Estimates only: a machine-learned model predicted what each named method would give, and no value below is a calculation or measurement. Some random noise has been added.

For a system consisting of the Bi<sub>Ge</sub>–H<sub>i</sub> complex in Ge, the estimated HSE E<sub>bind</sub> for neutral pair from neutral constituents (positive means attraction) is -0.1 eV.
When sodium at an interstitial site placed at the YGa₆ (relaxed from COD 1523759)-on-Si(001) interface (remark: an idealized interface) is treated with estimated r²SCAN, the interfacial dopant segregation energy is -1.8 eV.
We report the estimated HSE binding energy of the complex (isolated defects minus complex) for neutral defects for the (Ba(Si)–Sn(Si)) defect complex in diamond cubic Si (Fd-3m) as about 0.25 eV.
Estimated relaxed separation work for an overlayer of Pb(001) on WO₂(111) with nitrogen impurities at 3.6e14 cm⁻² at the buried interface (remark: this method has passed no lab check, and failed one on pairs that react) (estimated r2SCAN+rVV10): 1.1 J m⁻².
Going by estimated HSE, the binding energy (positive if they attract) (between neutral defects) for Pt at a substitutional site complexed with interstitial N in diamond cubic silicon (Fd-3m) should be about 1.2 eV.
The estimated r²SCAN relaxed work of separation (cost per unit area of detaching the film, with the impurity on the more favourable face) for the Cu(001)/W₅Si₃(101) junction incorporating nitrogen at a coverage of 3/4 ML (remark: not checked against measurements) is 1.6 J m⁻².
